Estimates from a network trained on simulations:

crystal & theory & remark & ε(0) \\
\hline
amorphous Co41Zr33Fe26 oxide & ML-r2SCAN meta-GGA & a learned potential made the glass & 17.9 \\
a-GeO₂-SrO-Ta₂O₅ (molar ratio 46.9:38.9:14.3) & ML-r2SCAN meta-GGA & a learned potential made the glass & 11.8 \\
a-MgO-SiO₂ (molar ratio 57:43) & ML-r2SCAN meta-GGA & a learned potential made the glass & 7.5 \\
a-Al₂O₃-TiO₂-HfO₂-La₂O₃ (molar ratio 36.8:32.4:20.6:10.3) & ML-r2SCAN meta-GGA & a learned potential made the glass & 16.1 \\
a-TiO₂-Ta₂O₅-Ga₂O₃-ZrO₂ (molar ratio 89.4:4.3:2.1:4.3) & ML-r2SCAN meta-GGA & a learned potential made the glass & 29.4 \\
a-S₆₇Ge₁₈Te₁₅ & ML-r2SCAN meta-GGA & a learned potential made the glass & 8.0 \\
a-S₅₅Ga₁₈Se₁₇Hf₁₀ & ML-r2SCAN meta-GGA & a learned potential made the glass & 11.1 \\
amorphous Ni60Ge26Zr14 oxynitride with 22% N & ML-r2SCAN meta-GGA & a learned potential made the glass & 14.0 \\
amorphous B84H16 at 2.272 g/cm³ & ML-r2SCAN meta-GGA & a learned potential made the glass & 14.8 \\
amorphous Al72Y15Sc8La5 oxide & ML-r2SCAN meta-GGA & a learned potential made the glass & 11.7 \\
a-Si₀.₇₄Mg₀.₁₈B₀.₀₈ON₀.₅₂ & ML-r2SCAN meta-GGA & a learned potential made the glass & 6.45 \\
a-Al₂O₃-La₂O₃-HfO₂-SrO (molar ratio 49.6:15.7:28.1:6.6) & ML-r2SCAN meta-GGA & a learned potential made the glass & 13.6 \\
a-Mg₀.₆₃Si₀.₃₇O₀.₈₃N₀.₃₆ & ML-r2SCAN meta-GGA & a learned potential made the glass & 9.3 \\
amorphous P70Sn18Zn8Y4 oxide & ML-r2SCAN meta-GGA & a learned potential made the glass & 6.72 \\
a-SiO₂-ZnO-WO₃ (molar ratio 52:27:21) & ML-r2SCAN meta-GGA & a learned potential made the glass & 6.44 \\
a-ZrO₂-Ta₂O₅-Al₂O₃ (molar ratio 65.8:30.2:4) & ML-r2SCAN meta-GGA & a learned potential made the glass & 20.3 \\
amorphous Pt54La46 oxide & ML-r2SCAN meta-GGA & a learned potential made the glass & 18.1 \\
a-Se₃₇Te₂₆Sb₂₁Ga₁₆ & ML-r2SCAN meta-GGA & a learned potential made the glass & 25.7 \\
a-Hf₀.₅₆Zr₀.₄₄O₁.₆₉N₀.₂₁ & ML-r2SCAN meta-GGA & a learned potential made the glass & 22.8 \\
amorphous Co83Si9Sr8 oxide & ML-r2SCAN meta-GGA & a learned potential made the glass & 12.4 \\
amorphous Si83Zr10Sc7 oxide & ML-r2SCAN meta-GGA & a learned potential made the glass & 5.07 \\
a-Zr₀.₅Si₀.₅O₀.₃N₁.₁₃ & ML-r2SCAN meta-GGA & a learned potential made the glass & 18.6 \\
a-S₇₇Se₁₀In₉Sb₄ & ML-r2SCAN meta-GGA & a learned potential made the glass & 8.5 \\
a-HfO₂-Ta₂O₅ (molar ratio 87.6:12.4) & ML-r2SCAN meta-GGA & a learned potential made the glass & 19.3 \\